Wherever a method is named below, the value is a machine-learned estimate of what it would give, not a calculation or measurement. Some random noise has been added.

Entry for a Ba–Cu defect pair (Ba_Ge–Cu_i) in germanium: ML-predicted HSE complex binding energy (neutral defects, > 0 is attractive) = about 2.20 eV.
This section concerns Al(111) on HfSi2(101) with P impurities at 1.1e15 cm⁻² where the two meet (remark: this method has passed no lab check, and failed one on pairs that react), whose relaxed work of separation (impurity left on the energetically preferred surface) in ML-predicted r2SCAN+rVV10 is 1.42 J m⁻².
The entry for the Fe_Ge–Li_Ge center in diamond-cubic germanium records the ML-predicted HSE pairing energy (neutral pair from neutral constituents, isolated defects minus complex) as 1.40 eV.
As for the silicon-calcium pair (Si_As–Ca_Al) in zinc-blende AlAs (F-43m), the association energy (neutral defects, energy released on pairing) with ML-predicted HSE comes out at 0.3 eV.
With ML-predicted HSE, the binding energy (positive if they attract) (between neutral defects) for the P(Si)–Scᵢ pair in ZrSiO₄ (zirconium orthosilicate) (I4₁/amd, No. 141) is 0.43 eV.
Modelling the Ni interstitial adjacent to W replacing Ge in zinc-blende Si0.5Ge0.5 (chemically ordered alloy) with ML-predicted HSE, one finds that the complex binding energy for neutral pair from neutral constituents (energy cost of separating the pair) is 2.4 eV.
Property: interfacial work of separation (both surfaces relaxed, impurity retained by the one that binds it more strongly); system: Ta2C(01-11) coated with Ce(001), with 5.7e14 Mn atoms per square centimetre at the boundary (remark: this method has passed no lab check, and failed one on pairs that react); ML-predicted r2SCAN+rVV10 value: 3.5 J m⁻².
For Ta2O5(100) covered first with a sheet density of 1.2e15 O atoms per cm² and then with Sb(0001) (remark: not checked against measurements), we find the ML-predicted r²SCAN relaxed interfacial work of separation to be 0.30 J m⁻².
With ML-predicted HSE, the complex binding energy (neutral pair from neutral constituents, energy released on pairing) for a Se–Fe defect pair (Se_O–Fe_La) in rhombohedral LaAlO3 (R-3c) is 2.3 eV.
The ML-predicted HSE functional places the E_b (energy cost of separating the pair) for neutral pair from neutral constituents for N on O's site next to Re on La's site in rhombohedral LaAlO3 (R-3c) at 1.3 eV.
Question: For Ir(111) bonded to baddeleyite-structured ZrO2(111) with 11.1 atoms/nm² of C in between (remark: not checked against measurements), what is the interfacial work of separation (both surfaces relaxed, impurity retained by the one that binds it more strongly) in ML-predicted r²SCAN? Answer: 0.5 J m⁻².
ML-predicted HSE predicts the interstitial-to-cluster binding energy for the defect in diamond-cubic germanium (Fd-3m) made by adding interstitial Cl to a vacant site bordered by four Be in substitutional positions (remark: all defects neutral) to be 5.79 eV.
Result for the Sr<sub>Ge</sub>–Ag<sub>Si</sub> center in zinc-blende Si<sub>0.5</sub>Ge<sub>0.5</sub> (F-43m, chemically ordered alloy), ML-predicted HSE level, binding energy (positive if they attract) (between neutral defects): 2.06 eV.
